ML estimates for possibly hypothetical materials

At the ML-DFT-r2SCAN level, amorphous Ti$_{0.52}$Ir$_{0.3}$Zr$_{0.18}$ (remark: a learned potential made the glass) shows a mass density ρ$_{m}$ of 9.62 g/cm³.
According to ML-r²SCAN+rVV10 with HSE06 band edges, Pd(001) on LiTaO3(10−10) (lithium niobate structure) has an n-type Schottky barrier of 2.06 eV.